Values estimated by a neural network for real and hypothetical materials (not calculations).

When GaTiOF5 (P1) is calculated with ML-DFT-HSE06, the predicted bandgap energy is 5.6 eV.
When La7Zr6Ge5O29 (Fdd2, #43) is calculated with ML-DFT-HSE06, the predicted bandgap energy is 0.5 eV.
When Sc6MnNi (Aea2, #41) is calculated with ML-DFT-HSE06, the predicted bandgap energy is 0.0 eV.
When BaBiMgF7 (P1, #1) is calculated with ML-DFT-HSE06, the predicted bandgap energy is 6.7 eV.
We ran ML-DFT-HSE06 on Lu4Zr3Se12 (P1, #1) and found that its predicted bandgap energy is 1.6 eV.
When LiCuS2 (Pnnm, #58) is calculated with ML-DFT-HSE06, the predicted bandgap energy is 1.1 eV.
We ran ML-DFT-HSE06 on HoZn3Se5 (P-1, #2) (remark: 4f levels left out) and found that its predicted bandgap energy is 1.4 eV.
When SrSn2HBr5 (P-1) is calculated with ML-DFT-HSE06, the predicted bandgap energy is 3.2 eV.
We ran ML-DFT-HSE06 on CdMn3O7 (P63) and found that its predicted bandgap energy is 3.2 eV.
When Bi11Sc12IrO36 (P1, #1) is calculated with ML-G0W0 with spin-orbit coupling, the predicted bandgap energy is 2.7 eV.
When OsSi4P4 (Pnma, #62) is calculated with ML-DFT-HSE06, the predicted bandgap energy is 2.0 eV.
When CoAlGeS4 (I-4, #82) is calculated with ML-DFT-HSE06, the predicted bandgap energy is 2.4 eV.
When Ba2BiAlTe5 (Cc, #9) is calculated with ML-DFT-HSE06, the predicted bandgap energy is 1.8 eV.
When CdNiP2O7 (P2_1, #4) is calculated with ML-DFT-HSE06, the predicted bandgap energy is 5.2 eV.
When Li5AlGaAuSe6 (P2_1/m, #11) is calculated with ML-DFT-HSE06, the predicted bandgap energy is 2.6 eV.
When MgWO4 (magnesium tungstate) (P1, #1) is calculated with ML-DD-r2SCANH with spin-orbit coupling, the predicted bandgap energy is 5.5 eV.
We ran ML-DFT-HSE06 on LiNiAlBr6 (C2/m, #12) and found that its predicted bandgap energy is 3.5 eV.
We ran an ML model of an optimally tuned hybrid with spin-orbit coupling on Sr4Hf4Nb2ZnO18 (P-1, #2) and found that its predicted bandgap energy is 5.2 eV.
When GeTa(PO4)3 (R3c, #161) is calculated with ML-DFT-HSE06, the predicted bandgap energy is 5.5 eV.
We ran ML-DFT-HSE06 on BeGaSiN3 (C222, #21) and found that its predicted bandgap energy is 5.2 eV.
When NdTl2GeP5O17 (I-4, #82) is calculated with ML-DFT-HSE06 (remark: 4f levels left out), the predicted bandgap energy is 5.8 eV.
We ran ML-DFT-HSE06 on Rb3Hg2H2F5 (I4/mmm, #139) and found that its predicted bandgap energy is 2.7 eV.
When BaAlGaO4 (Cmc2_1, #36) is calculated with ML-DFT-HSE06, the predicted bandgap energy is 5.4 eV.
We ran ML-DFT-HSE06 on Rb3PaPu2S6 (C2/m) and found that its predicted bandgap energy is 0.0 eV.